Values estimated by a neural network for known or invented materials.

At the ML-RPBE level, the (0001) surface of AgYZrTiTe6 in P312 shows an energy of hydrogen adsorption with the revised Perdew–Burke–Ernzerhof (RPBE) functional of 1.03 eV.

At the ML-r²SCAN level, the (110) surface of Cu6AlSn in Pmm2 shows an adsorption energy E_ads of F at the r2SCAN level of -1.07 eV.

At the ML model of the study of adsorption in HSE06 (starting from r2SCAN's structures) level, the (10-11) surface of NdIrGe in R32 shows a hybrid-DFT (HSE06) adsorption energy for *O of -1.01 eV.

According to ML-RPBE, the (0 0 1) surface of VNi6Zn in P4/mmm has an energy of hydrogen adsorption with the revised Perdew–Burke–Ernzerhof (RPBE) functional of -0.46 eV.

According to ML-r²SCAN, the (0001) surface of HoTe in P63/mmc has an adsorption energy E_ads of H at the r2SCAN level of -1.20 eV.

At the ML-RPBE level, the (0 1 0) surface of TaNbV2Zn5Rh6 in Cmmm shows an energy of sulfur adsorption with the revised Perdew–Burke–Ernzerhof (RPBE) functional of -1.21 eV.

According to an ML model of the study of adsorption in HSE06 (starting from r2SCAN's structures), the (1 0 3) surface of ZrNi4As2 in P42/mnm has a hybrid-DFT (HSE06) adsorption energy for *H of -0.86 eV.

At the ML model of the study of adsorption in HSE06+D4 (starting from r2SCAN's structures) level, the (0 1 1) surface of CoSi in Pnma shows a ΔE_ads of H (HSE06-D4) of -0.67 eV.

At the ML-r²SCAN level, the (1 1 0) surface of ZnTe2O4 in Ima2 shows a DFT-r2SCAN NH3 adsorption energy of -1.01 eV.

At the ML-r²SCAN level, the (1 1 2) surface of TmRuRh in Imma shows a DFT-r2SCAN OOH adsorption energy of 1.66 eV.

According to ML-RPBE, the (1 1 2) surface of Pt3Cu in I4/mmm has an energy of nitrogen adsorption with the revised Perdew–Burke–Ernzerhof (RPBE) functional of 0.47 eV.

According to an ML model of the study of adsorption in HSE06+D4 (starting from r2SCAN's structures), the (3 1 1) surface of Ag5O2N in C2/c has a ΔE_ads of H (HSE06-D4) of -1.01 eV.

At the ML-RPBE level, the (1 1 1) surface of Cu2ZnAl in Pmm2 shows an energy of sulfur adsorption with the revised Perdew–Burke–Ernzerhof (RPBE) functional of -1.11 eV.

At the ML-RPBE level, the (0 1 1) surface of YCo2Zn10 in Fmmm shows an energy of oxygen adsorption with the revised Perdew–Burke–Ernzerhof (RPBE) functional of -0.76 eV.

At the ML model of the study of adsorption in HSE06 (starting from r2SCAN's structures) level, the (10-1) surface of Ti3Y2Mo in P21/m shows a hybrid-DFT (HSE06) adsorption energy for *H of -1.10 eV.

At the ML-RPBE level, the (100) surface of Cu3AsO6 in P-1 shows a RPBE adsorption energy of OH of 1.68 eV.